Rough figures, taken from calculations and perturbed at random.

Our approximate HSE06 estimate of the energy of segregation from the silicon interior to the interface for Te in place of Ge or Si at the interface of Ge on Si(110) (1.59×10¹⁴ per cm²) is about -0.1 eV.
If approximate r2SCAN is used for a Σ19(331) grain boundary in Ir with O in hole 1, the resulting GB segregation energy E_seg per defect is about -1.18 eV.
According to approximate r2SCAN, the pairing energy (> 0 is attractive) for (Vac_Hf-H_i)^× from Vac_Hf′ + H_i^• for the hydrogen-vacancy pair (H_i–Vac_Hf) in monoclinic HfO2 (No. 14) (remark: the host may rearrange around v_Hf–H_i(0); the host may rearrange around v_Hf(-1)) equals about 1.2 eV.
For a GaSe(0001) (P63/mmc)/rhombohedral Sb2Te3(0001) heterostructure, the valence-band edge of GaSe above that of Sb2Te3 at the approximate r2SCAN+rVV10 with HSE06 band edges level of theory is -0.62 eV.
This section concerns vacancy-mediated tantalum diffusion on the titanium sublattice in Ti (No. 194, hcp), whose activation energy for diffusion in approximate r2SCAN is about 2.23 eV.
With approximate HSE06, the migration energy barrier Em parallel to the (0 0 1) plane for Ti_i diffusion in ZnO (q=+4) (remark: In r2SCAN a form with the displaced host atom further from the guest, or the host further rearranged, lies up to 0.5 eV below the lowest compact form) is about 1.63 eV.
The predicted metastable (−/2−) CTL above the VBM for the nitrogen-boron pair (N_B–B_N) in hexagonal BN, using approximate HSE06, is 1.3 eV.
The relative energy of an interstitial in the bulk of Si0.25Ge0.75 (main interface site as zero) obtained with approximate r2SCAN for substitutional N on Ge or Si sites at the Ge/Si0.25Ge0.75(001) interface (1.59×10¹⁴ atoms/cm²) (remark: another sort of site lies lower; the alloy is an ordered stand-in) is about -1.25 eV.
Density functional theory with approximate HSE06 puts the (+/0) CTL above the VBM for the sulfur-carbon pair (S_N–C_Ga) in GaN (remark: the host may rearrange around C_Ga–S_N(0)) at about 2.98 eV.
When the interface of KTaO3 with K0.5Ag0.5Ta0.75Nb0.25O3 grown on La0.5Y0.5ScO3(001) is treated with approximate dielectric-dependent hybrid with spin–orbit coupling, the valence-band edge of KTaO3 above that of K0.5Ag0.5Ta0.75Nb0.25O3 is -0.5 eV.
